{"formula": "C10H10Cl4OTi2", "sg": "P21/c", "xc": "ML-r²SCAN+rVV10", "elastic stiffness C44 [GPa]": 6}
{"formula": "C7H7ClO2", "sg": "Cc", "xc": "ML-r²SCAN+rVV10", "gap to the next-higher conduction band [eV]": 0.0}
{"formula": "yttrium iridium bismuth selenide (Y4IrBiSe2)", "sg": "P1", "xc": "ML-r²SCAN+rVV10", "Im ε_inter at ħω = 0.5 eV": 30}
{"formula": "barium lanthanum indium telluride (Ba2LaInTe5)", "sg": "Cmc21", "xc": "ML-r²SCAN+rVV10 and r²SCAN", "IR intensity of the most intense mode [km/mol]": 339}